Estimates for ideal, clean interfaces

According to estimated r2SCAN+rVV10, Hf₅Al₃N(101̄1) (P6₃/mcm) with a ThNi₂(101̄0) (P6/mmm) overlayer has a work of separation of 4.7 J/m².
According to estimated r2SCAN+rVV10, Cu₃VSe₄(110) (P4̄3m) with a LaRhO₃(001) (Pnma) overlayer has a work of separation of 1.3 J/m².